formula & symmetry & functional & single-crystal elastic constant C44 [GPa] \\
\hline
YSc3TiAlFe4 & P-42m & ML-r2SCAN & 32 \\
NiMnAl2O6 & R3 & ML-r2SCAN+U & 136 \\
Sr2VN2 & C2/m & ML-r2SCAN & 32 \\
SrCaMnGaSe5 & Cmc2_1 & ML-r2SCAN+rVV10 & 16 \\
Hf2VZrRh2Al3 & Amm2 & ML-r2SCAN & 76 \\
BeCd7Ga8Ag16S32 & P-4m2 & ML-r2SCAN+rVV10 & 18 \\
Sr2RhPdY4 & Amm2 & ML-r2SCAN & 15 \\
C6Li6N2O4S & P2_1 & ML-r2SCAN+rVV10 & 18 \\
K2PtSe2 & Immm & ML-r2SCAN+rVV10 & 10 \\
Ni5AuP & P4/mmm & ML-r2SCAN & 77 \\
Ta5Mo4Rh & P4/mmm & ML-r2SCAN & 63 \\
Ir2MgRuN & P4/mmm & ML-r2SCAN & 116 \\
La3Mg2Bi2RuPt4 & R-3m & ML-r2SCAN & 30 \\
ZnCaMgWO6 & P2_1 & ML-r2SCAN+U and HSE06 & 77 \\
CdZn4S5 & P3m1 & ML-r2SCAN+rVV10 and r2SCAN & 24 \\
Y2N & P-31m & ML-r2SCAN & 44 \\
Sr2Mg3Zn2 & C2/m & ML-r2SCAN & 25 \\
CaYAu4Zn2 & P4/mmm & ML-r2SCAN & 15 \\
Al4MoIrW2 & Pmmm & ML-r2SCAN & 123 \\
Hf3Zr3Fe2F30 & P2/c & ML-r2SCAN+U & 47 \\
Mn2CuNiN & P-1 & ML-r2SCAN & 67 \\
Co3Ge2O & C2/m & ML-r2SCAN & 62 \\
LaAlCu & Pnma & ML-r2SCAN & 40 \\
CdAsP & R3m & ML-r2SCAN+rVV10 & 13 \\
ScSn3F15 & R-3c & ML-r2SCAN+U & 43 \\
Pd4RuPt3Au5 & C2 & ML-r2SCAN & 59 \\
Cd4Mg6O12S & I-43m & ML-r2SCAN & 36 \\
TcAgC6N4O4 & P6_3 & ML-r2SCAN+rVV10 & 5 \\
InSb3S6 & P2_1/m & ML-r2SCAN+rVV10 & 13 \\
Ag2AuGe & F-43m & ML-r2SCAN & 30 \\
BaSc2Pt9 & R-3m & ML-r2SCAN & 52 \\
ScAlSb2 & P-4m2 & ML-r2SCAN+rVV10 and r2SCAN & 17 \\